Surrogate-model predictions

* hexagonal La2O3 in P-3m1, Mn on La's site next to O on La's site: estimated hybrid DFT (HSE06) (remark: shallow levels aren't counted) trap level E_t − E_v (4-/5-) 4.18 eV
* MgO in Fm-3m, B on Mg's site next to C on Mg's site: estimated hybrid DFT (HSE06) (remark: shallow levels aren't counted) trap level E_t − E_v (0/-) 5.12 eV
* HfO2 (hafnium oxide) in Pca21, (Be_i + O_i) complex: surrogate hybrid DFT (HSE06) (remark: shallow levels aren't counted) trap level E_t − E_v (2-/4-) 5.66 eV
* α-alumina in R-3c, (Zr_Al + Cl_i) complex: ML-predicted hybrid DFT (HSE06) (remark: shallow levels aren't counted) trap level E_t − E_v (-/2-) 7.61 eV
* diamond cubic silicon in Fd-3m, (Pd_Si + Pt_Si) complex: surrogate hybrid DFT (HSE06) (remark: shallow levels aren't counted) trap level E_t − E_v (2+/+) 0.06 eV
* 4H-silicon carbide, (Al_C + Co_i) complex: ML-hybrid DFT (HSE06) (remark: shallow levels aren't counted) trap level E_t − E_v (2+/+) 0.54 eV
* quartz (silica) in P3221, (Br_O + Nb_Si) complex: ML-hybrid DFT (HSE06) (remark: shallow levels aren't counted) trap level E_t − E_v (2+/+) 2.98 eV
* rutile TiO2 in P42/mnm, Na on Ti's site next to S on O's site: estimated hybrid DFT (HSE06) (remark: shallow levels aren't counted) trap level E_t − E_v (3+/+) 1.41 eV
* beta-silicon nitride, (Be_Si + Ga_Si) complex: ML-hybrid DFT (HSE06) (remark: shallow levels aren't counted) trap level E_t − E_v (0/-) 0.66 eV
* bixbyite indium oxide, (C_In + V_O) complex: ML-predicted hybrid DFT (HSE06) (remark: shallow levels aren't counted) trap level E_t − E_v (3+/+) 2.37 eV
* beta-gallium oxide in C2/m, (In_Ga + Mn_Ga) complex: ML-hybrid DFT (HSE06) (remark: shallow levels aren't counted) trap level E_t − E_v (2+/+) 0.53 eV
* w-aluminum nitride, (Sc_Al + Ta_Al) complex: ML-hybrid DFT (HSE06) (remark: shallow levels aren't counted) trap level E_t − E_v (2+/+) 3.38 eV
* HfZrO4 (HZO) in Pc, (Mg_Hf + Si_Zr) complex, an ordered alloy: surrogate hybrid DFT (HSE06) (remark: shallow levels aren't counted) trap level E_t − E_v (2-/4-) 5.36 eV
* cuprite (cuprous oxide), (Hf_Cu + Sb_Cu) complex: ML-predicted hybrid DFT (HSE06) (remark: shallow levels aren't counted) trap level E_t − E_v (2+/+) 0.6 eV
* sphalerite (zinc sulfide), (Si_Zn + Ti_Zn) complex: surrogate hybrid DFT (HSE06) (remark: shallow levels aren't counted) trap level E_t − E_v (3+/2+) 1.17 eV
* monoclinic zirconia, (Ba_Zr + Sr_Zr) complex: estimated hybrid DFT (HSE06) (remark: shallow levels aren't counted) trap level E_t − E_v (2-/4-) 2.21 eV